Estimated by a model fitted to DFT

3C-SiC in F-43m, Au on C's site next to Ge on Si's site
functional: surrogate HSE06
remark: shallow levels aren't counted
charge-state transition level (0/−) referenced to the VBM: 1.37 eV

h-boron nitride, C-on-B substitution complexed with a Cu-on-B substitution
functional: ML-predicted HSE06
remark: shallow levels aren't counted
charge-state transition level (0/−) referenced to the VBM: 2.21 eV